Estimates, from a fitted model

Columns: ML-estimated thermal conductivity [W/(m K)]; ML-estimated coefficient of linear thermal expansion [10⁻⁶/K]; ML-estimated highest phonon frequency [cm⁻¹]; ML-estimated incompressibility [GPa]; ML-estimated energy of formation [eV per atom]
MnTi₀.₂Mo₀.₈N₂Yb₀.₀₂O₀.₀₃ | 8.1, 8.7, 710, 220, -0.70
Li₂BTa₂O₇ | 2.63, 8.6, 1300, 140, -2.9
Zr₂Fe₂O₇ | 5.6, 7.9, 710, 190, -2.8
YbBe₂Sb₂ | 5.1, 12.4, 460, 59, -0.45
GaO | 20.1, 7.7, 630, 95, -2.0
LiTi2GaO6 | 3.65, 10.1, 800, 136, -2.9
Gd₃TaO₇ | 1.22, 8.8, 840, 142, -3.7
LiIn₂SbSe₅ | 0.76, 15.4, 300, 33.3, -0.65
DyFeS₃ | 1.67, 12.9, 360, 81, -1.5
CdCeAs₂ | 1.79, 13.3, 200, 69, -0.9
YbSr₂(OH)₇ | 2.64, 14.1, 3100, 49.9, -2.1
cubic perovskite RbSrF₃ | 2.33, 21.5, 320, 42.7, -3.7
AlSb₀.₇₇As₀.₂₃ | 17.4, 4.5, 360, 60, -0.33
Cu₃NbS₃.₅₈Se₀.₄₂ | 2.92, 11.4, 440, 44.6, -0.70
Mn₂SbTe₂ | 1.37, 15.6, 200, 32.4, -0.35
TiInCo | 5.9, 11.7, 280, 129, -0.28
SrEuZnSb₂ | 1.42, 15.2, 170, 38.5, -1.0
TeS₂ | 1.79, 26.7, 380, 16.3, 0.00
monoclinic Mg₁.₅Y₀.₀₀₁Mo₀.₄₉₉O₄ (C2/m) | 3.24, 13.6, 980, 73, -2.2
MnSnP₁.₆₉As₀.₃₁ | 4.78, 11.9, 370, 67, -0.25
VOsSb | 10.7, 7.0, 240, 159, -0.21
Mn₃Si₂Se₆ | 3.07, 12.0, 520, 35.8, -0.71
AlBrO | 5.6, 16.9, 850, 36.7, -2.5
Ba₀.₈₅Sr₀.₁₅F₂ | 3.19, 21.0, 300, 59, -4.2
GaSb₀.₉₉O₀.₀₁ | 19.4, 6.5, 250, 57, -0.21
Ce₃TiO₈ | 5.1, 10.1, 620, 187, -3.7
Ga₀.₉Hg₀.₂₈Sb₀.₇₂Te₀.₁ | 2.01, 9.1, 230, 54, -0.19
Nb₄SiSe₄ | 1.68, 10.6, 410, 91, -0.9
TbSc₃Sr₂O₈ | 2.51, 10.0, 670, 147, -3.7
C₀.₆₄Si₀.₃₆O₂ | 5.6, 18.6, 1700, 22.7, -2.0
Ga₀.₈Al₀.₂CrS₃ | 2.12, 9.3, 460, 57, -1.0
Ca₃GaSb₃ | 1.48, 15.3, 240, 41.3, -0.9